Machine-learning estimates, not calculations

[ML-DFT (r2SCAN)] SiO2 (P3221), Ga migration by the interstitial mechanism, α-quartz, charge 0: migration barrier = 0.52 eV
[surrogate DFT (r2SCAN)] θ-Al2O3 (No. 12), Ni diffusing interstitially, singly positive: migration barrier = 0.18 eV
[ML-estimated DFT (r2SCAN)] 4H-SiC (No. 186), P diffusing interstitially, singly positive: migration barrier = 1.54 eV
[ML-estimated DFT (r2SCAN)] bulk 2H-WSe2 (No. 194), vanadium diffusing interstitially, doubly positive: migration barrier = 1.33 eV
[ML-predicted DFT (r2SCAN)] rutile GeO2 (No. 136), Pt diffusing interstitially, net charge +4: migration barrier = 2.22 eV
[ML-hybrid DFT (HSE06)] ordered crystalline InGaZnO4 (No. 10), Fe diffusing interstitially, singly positive: migration barrier = 0.41 eV
[estimated DFT (r2SCAN)] rutile TiO2 (No. 136), Au diffusing interstitially, doubly positive: migration barrier = 0.91 eV
[ML-hybrid DFT (HSE06)] Y2O3 (Ia-3), P migration by the interstitial mechanism, bixbyite, charge -1: migration barrier = 1.38 eV
[ML-predicted hybrid DFT (HSE06)] orthorhombic YF3 (No. 62), F-vacancy-assisted migration of F-site O, doubly negative: migration barrier = 1.62 eV
[estimated DFT (r2SCAN)] diamond-cubic C (No. 227), Ti diffusing interstitially, singly positive: migration barrier = 1.6 eV
[surrogate DFT (r2SCAN)] ZrO2 (P42/nmc), Mn migration by the vacancy mechanism, tetragonal, on Zr's site, paired with a vacancy of Zr, charge -3: migration barrier = 3.13 eV
[ML-predicted hybrid DFT (HSE06)] zinc-blende BAs (No. 216), B-vacancy-assisted migration of B-site Y, triply positive: migration barrier = 4.06 eV